Estimated by a model fitted to DFT

hexagonal La$_2$O$_3$, lanthanum-site tantalum paired with a nitrogen interstitial by surrogate hybrid DFT (HSE06) -> binding energy (positive if they attract) (Ta_La(+2) + N_i(+3) → Ta_La–N_i(+5)) 0.26 eV
bixbyite In$_2$O$_3$, indium-site barium paired with a copper interstitial by ML-predicted hybrid DFT (HSE06) (remark: shallow levels aren't counted) -> transition level below conduction band (+2/+1) 1.98 eV
zinc selenide (ZnSe), zinc-site molybdenum paired with zinc-site molybdenum by ML-predicted hybrid DFT (HSE06) (remark: shallow levels aren't counted) -> transition level above valence band (+1/0) 1.24 eV
theta-Al$_2$O$_3$ [C2/m, monoclinic], aluminum-site hafnium paired with a carbon interstitial by estimated hybrid DFT (HSE06) (remark: shallow levels aren't counted) -> transition level above valence band (+3/+2) 0.97 eV